The numbers that follow are not calculations or measurements: all are machine-learned estimates of what the specified method would give. Some random noise has been added.

The short answer is that the ML-HSE complex binding energy for neutral defects (positive if bound) for a Ru–F defect pair (Ru_i–F_Si) in silicon-I is 3.1 eV.
The ML-HSE data give the stepwise interstitial binding energy for silicon (Si) containing one W atom in an interstitial position attached to a vacancy whose nearest neighbours include one Ga (remark: all defects neutral) as about 2.9 eV.
Modelling the vacancy-centred Si2V cluster in diamond-cubic Ge with the Cr_i defect attached with ML-HSE, one finds that the interstitial detachment energy (cost of moving the added interstitial far from the cluster, all species neutral) is 3.9 eV.
ML-HSE puts the trapping energy (energy released when the neutral cluster binds one more neutral interstitial) for diamond-cubic Ge (Fd-3m) containing interstitial Na attached to a vacancy with one B on neighbouring lattice sites at about 2.3 eV.
Using ML-HSE, we find that the pairing energy for neutral pair from neutral constituents (energy released on pairing) for Al_Si–Pd_i in zinc-blende Si0.5Ge0.5 (an ordered alloy) is about 1.3 eV.
The ML-HSE number for the binding energy for neutral pair from neutral constituents (positive = bound) of interstitial Fe next to interstitial H in zinc-blende SiGe (F-43m, an ordered alloy) is about 1.8 eV.
The ML-HSE number for the binding energy (positive if they attract) (between neutral defects) of Al replacing Ge complexed with Ru replacing Si in zinc blende SiGe (No. 216, ordered arrangement of the alloy atoms) is about 0.1 eV.
The predicted sequential binding energy (energy with which the preformed neutral cluster holds one further neutral interstitial) for an extra vanadium atom between lattice sites added to a monovacancy with two Ga substituted in its first shell in silicon, using ML-HSE, is 2.25 eV.
The pair binding energy (positive means attraction) for neutral pair from neutral constituents obtained with ML-HSE for the Nb_Si–Ni_Ge pair in zinc-blende Si0.5Ge0.5 (chemically ordered alloy) is about 1.8 eV.
Question: For a defect pair of the Na interstitial and the Ti interstitial (Na_i–Ti_i) in diamond-cubic germanium (Fd-3m), what is the binding energy (positive if they attract) (between neutral defects) in ML-HSE? Answer: about 1.02 eV.
With the ML-HSE functional, the pairing energy (energy cost of separating the pair) for neutral defects for the selenium-hydrogen pair (Se_Ge–H_i) in diamond-cubic germanium works out to about 1.4 eV.
The ML-HSE interstitial detachment energy (cost of moving the added interstitial far from the cluster, all species neutral) for the complex formed when interstitial Ag joins a complex of one vacancy and three Si on adjoining lattice sites in diamond-cubic Ge (Fd-3m) is 3.96 eV.
For reference, the ML-HSE overall binding energy for the Bi3NV complex in germanium (remark: all defects neutral) is 6.53 eV.
